Output of a DFT surrogate for materials that may not exist (not simulated directly).

According to ML-r²SCAN, NiGeO3 in Cmcm has a hole polaron stabilization energy of 239 meV.
According to ML-r²SCAN+rVV10 and r²SCAN, Ba6P2S3 in Pm has a hole polaron stabilization energy of 72 meV.
At the ML-r²SCAN level, cubic Cu₂AcSbO₆ in Fm-3m shows a hole polaron stabilization energy of 158 meV.
According to ML-r²SCAN, trigonal LuCuS₂ in P3m1 has a hole polaron stabilization energy of 33 meV.